Machine-learning estimates, not calculations

surrogate r2SCAN+rVV10 gives the Fm-3m TiC(100)/Cmcm CaTi2O4(021) interface an interface separation energy of 2.9 J m⁻². surrogate r2SCAN+rVV10 gives the P4/mmm MnIr(112)/R-3m YOF(0001) interface (remark: this method failed a lab check: work of separation) an interface separation energy of 0.63 J m⁻². surrogate r2SCAN+rVV10 predicts that the P63/mmc Ru(0001)/Pm-3m KTaO3(110) interface (remark: this method failed a lab check: work of separation) has an interface separation energy of 1.24 J m⁻². surrogate r2SCAN+rVV10 predicts that P4/mmm NbIr(101) on P6/mmm LaCu2(0001) has an interface separation energy of 3.28 J m⁻². surrogate r2SCAN+rVV10 predicts that the Cmcm YGe3(010)/Pm-3m CsBr(100) interface (remark: this method failed a lab check: work of separation) has an interface separation energy of 0.57 J m⁻². surrogate r2SCAN+rVV10 predicts that the Fm-3m NiSi2(111)/Pm-3m RbAu(110) interface (remark: this method failed a lab check: work of separation) has an interface separation energy of 1.21 J m⁻². surrogate r2SCAN+rVV10 predicts that CuAu(101) bonded to Mo2N(101) (remark: this method has passed no lab check, and failed one on pairs that react) has a work of interfacial separation per unit area of 2.68 J m⁻². surrogate r2SCAN+rVV10 predicts that the I4/mmm Pt2Si(112)/Pm-3m BaSnO3(100) interface (remark: this method failed a lab check: work of separation) has an interface separation energy of 1.68 J m⁻². surrogate r2SCAN+rVV10 predicts that I41/amd Mo2N(100) on Pnma ThSe2(001) (remark: this method failed a lab check: work of separation) has an interface separation energy of 1.93 J m⁻². surrogate r2SCAN+rVV10 gives the Fd-3m YRh2(111)/P6/mmm MgB2(10-11) interface an interface separation energy of 3.19 J m⁻². surrogate r2SCAN+rVV10 predicts that I41/amd Mo2N(001) on P63/mmc Zn(0001) has an interface separation energy of 2.28 J m⁻². surrogate r2SCAN+rVV10 predicts that P6/mmm ScB2(10-11) on Cmcm YGe3(010) has an interface separation energy of 2.45 J m⁻². surrogate r2SCAN+rVV10 gives the I41md NbAs(103)/P2/c InTaO4(110) interface (remark: this method failed a lab check: work of separation) an interface separation energy of 1.27 J m⁻². surrogate r2SCAN+rVV10 gives P4/nmm CaHBr(001) on C2/m Lu2Si2O7(110) an interface separation energy of 0.34 J m⁻². surrogate r2SCAN+rVV10 predicts that the Fm-3m LaS(100)/Pm-3m FeCo(110) interface has an interface separation energy of 1.73 J m⁻². surrogate r2SCAN+rVV10 gives the Pm-3m Ni3Si(100)/Fm-3m Pd(100) interface an interface separation energy of 4.62 J m⁻². surrogate r2SCAN+rVV10 predicts that the P63/mcm Zr5Al3C(0001)/R-3m PtCoO2(0001) interface has an interface separation energy of 6.45 J m⁻². surrogate r2SCAN+rVV10 predicts that the R-3m HgIn(10-14)/Fm-3m LaP(100) interface (remark: this method failed a lab check: work of separation) has an interface separation energy of 1 J m⁻². surrogate r2SCAN+rVV10 gives the C2/m Zn2V2O7(021)/Fm-3m BaF2(110) interface an interface separation energy of 0.48 J m⁻². surrogate r2SCAN+rVV10 gives P63/mmc Tm(0001) on Pnma Nb2C(100) an interface separation energy of 3.52 J m⁻². surrogate r2SCAN+rVV10 predicts that the Fd-3m YIr2(100)/I-42d MgSiAs2(101) interface (remark: this method failed a lab check: work of separation) has an interface separation energy of 2.52 J m⁻². surrogate r2SCAN+rVV10 predicts that the Pm-3m K3OI(100)/R-3m KDyS2(10-14) interface has an interface separation energy of 0.73 J m⁻². surrogate r2SCAN+rVV10 gives the I41md TaAs(001)/I4/mcm Nb5Si3(110) interface an interface separation energy of 5.3 J m⁻². surrogate r2SCAN+rVV10 predicts that P63/mmc Cr2AlC(10-10) on P63/mmc Hf(10-11) has an interface separation energy of 3.41 J m⁻². surrogate r2SCAN+rVV10 gives F-43m ZnSe(110) on P-3m1 Ba3MgNb2O9(11-20) an interface separation energy of 0.91 J m⁻². surrogate r2SCAN+rVV10 gives the Fm-3m TbAs(100)/P63/mmc YCuO2(11-20) interface (remark: this method failed a lab check: work of separation) an interface separation energy of 1.2 J m⁻². surrogate r2SCAN+rVV10 predicts that the P63mc PbI2(0001) [4H polytype]/Fdd2 Sr3As4(010) interface has an interface separation energy of 0.29 J m⁻². surrogate r2SCAN+rVV10 gives the Pm-3n Nb3Pt(100)/P2/c Lu2WO6(101) interface (remark: this method failed a lab check: work of separation) an interface separation energy of 2.63 J m⁻². surrogate r2SCAN+rVV10 predicts that the I4/mmm NbPd3(112)/P63/mmc Tl(10-11) interface has an interface separation energy of 2.01 J m⁻². surrogate r2SCAN+rVV10 gives the Fm-3m Al(110)/Cmcm BaCu4S3(010) interface (remark: this method failed a lab check: work of separation) an interface separation energy of 0.69 J m⁻². surrogate r2SCAN+rVV10 predicts that Im-3m Fe(110) on F-43m InP(110) (remark: this method failed a lab check: work of separation) has an interface separation energy of 2.48 J m⁻². surrogate r2SCAN+rVV10 gives the Fm-3m VN(100)/R-3m Ge4As2Te7(0001) interface (remark: this method failed a lab check: work of separation) an interface separation energy of 0.66 J m⁻².